Estimates, from a fitted model

For each compound: ML-estimated band gap energy [eV]; ML-estimated bulk modulus [GPa]; ML-estimated total thermal conductivity [W/(cm K)]
Nd6C4SeS6N7 2.9, 71, 0.0223
B0.94TlS2C0.06 (R-3m) 2.4, 29.8, 0.0091
Y0.8Nd0.2MnO3 1.4, 169, 0.0248
InAs0.78P0.22 0.57, 60, 0.116
Cu1.92O0.96N0.036K0.084 2.3, 91, 0.0232
Sn2SbS0.66Se1.34I3 1.5, 20.9, 0.00445
GeBi3AsSe7 0.58, 45.3, 0.0060
CrBi2Br2O11 2.7, 43.0, 0.0107